Surrogate-model predictions for known or invented materials (not calculations).

Compound & Symmetry & Method & Result \\
\hline
Li$_3$TaSe$_3$S & R3m & ML-r2SCAN+rVV10 and r2SCAN & largest longitudinal d 6 pC/N \\
MgBe$_3$Cu$_6$Sn$_3$Bi$_2$Te$_{16}$ & I-42m & ML-r2SCAN+rVV10 and r2SCAN & largest thickness coupling k2 0.0 % \\
Na$_5$CoH$_8$ & Cmmm & ML-DFT (r2SCAN) & hole mass (along c) 28 m_e \\
Tm$_3$Ag$_3$HgSe$_3$S$_4$ & P-3 & ML-hybrid DFT (HSE06) & birefringence 0.05 \\